Properties predicted by machine learning for materials that may not exist (not first-principles results)

Task: estimate the ML-hybrid DFT (HSE06) result for TlCoCrF6 (space group Cm).
Answer: predicted E_gap 4.3 eV

Task: estimate the ML-DFT (r2SCAN) result for PtLa6C4 (space group I4/mmm).
Answer: room-temperature resistivity 128 μΩ-cm

Task: estimate the ML-r2SCAN+rVV10 result for HfTe3(001) [P2_1/m] deposited on Ni3Si(110) [Pm-3m], coincidence cell 2 (remark: this method failed a lab check).
Answer: work of separation per unit area 2.1 J m-2

Q: What does ML-r2SCAN+rVV10 give for Ag2ZnGeTe3O (space group Cm) (remark: without LO-TO splitting)?
A: The highest-frequency Γ mode without LO–TO splitting is 566 1/cm.